Compound & Symmetry & System & Theory & Result \\
\hline
amorphous Ta12Se88 & - & - & an ML model of a learned potential & ρ 4.43 g/cm³ \\
C$_{12}$H$_{7}$Br$_{2}$N & P2$_{1}$ & - & ML-r2SCAN meta-GGA & static dielectric constant κ 4.04 \\
AlZnAuCl$_{6}$ & C2/c & - & ML-r2SCAN meta-GGA & hole effective mass m$_{h}$* 4.3 m₀ \\
Cr5(HAsSe4)2(AsSe4)2·4H2O & C2/c & (110) surface & ML-r2SCAN+U & surface formation energy 0.21 J m⁻² \\